Rough figures, taken from calculations and perturbed at random

approximate DFT-HSE06 predicts that a Hf dopant on an Al site paired with a Mg dopant on an Al site in theta-alumina has an E(-2/-1) - E_VBM of 6.66 eV.
approximate DFT-HSE06 gives N on O's site next to N on O's site in rhombohedral LaAlO3 (R-3c) an E(0/+1) - E_VBM of 2.26 eV.
approximate DFT-HSE06 gives a B dopant on a Si site paired with a C dopant on a N site in disilicon dinitride oxide (Si2N2O) (#36) (remark: B_Si–C_N can rearrange into a lower defect) an acceptor ionization energy (-1/0) of 1.74 eV.
approximate DFT-HSE06 gives a F dopant on an O site paired with a Ti dopant on a Ga site in β-gallium oxide (#12) an E(+1/+2) - E_VBM of 3.24 eV.
approximate DFT-HSE06 gives a Hf dopant on a Si site paired with a Hf dopant on a Si site in beta-silicon nitride (remark: some electrons of Hf_Si–Hf_Si(-3) may be the host's own) an E(-3/-2) - E_VBM of 5.4 eV.
approximate DFT-HSE06 gives a substitutional B dopant paired with a substitutional Ga dopant in diamond cubic silicon an E(-2/-1) - E_VBM of 0.54 eV.
approximate DFT-HSE06 gives a N dopant on an O site paired with a N dopant on an O site in B1 magnesium oxide an E(-1/+2) - E_VBM of 2.8 eV.
approximate DFT-HSE06 gives Li on Ga's site next to Sn on Ga's site in wurtzite GaN (P63mc) an acceptor ionization energy (-1/0) of 0.73 eV.